| Crystal | Symmetry | Functional | αel [Å³ per formula unit] |
|---|---|---|---|
| Sr₃BaTe₄ | Cmmm | ML-HSE06 | 43.1 |
| Sr5SeS4 | C2/m | ML-r²SCAN | 35.5 |
| In₂Zn₂O₅ | Pnma | ML-r²SCAN | 14.7 |
| Ga₃Ag₁₀PSe₉O₃ | Pc | ML-HSE06 | 55.5 |
| Ba₃LaNb₃O₁₂ | R3m | ML-r²SCAN | 36.9 |
| Mg₅TeS₄ | P3m1 | ML-r2SCAN and r2SCAN+rVV10 | 29.6 |
| Hg₅Ga₂S₈ | I4̄m2 | ML-r2SCAN and r2SCAN+rVV10 | 59.6 |
| SrCoReO₆ | P312 | ML-HSE06 | 15.7 |
| C₆H₆N₄S₂ | P2₁/c | ML-HSE06 | 12.3 |
| Ba₂InSb₂F | P4₂/mcm | ML-HSE06 | 32.5 |
| AgBe2GaS4 | I-42m | ML-r2SCAN and r2SCAN+rVV10 | 19.9 |
| Si₂₄TeSe₄₇ | Aea2 | ML-HSE06 | 85 |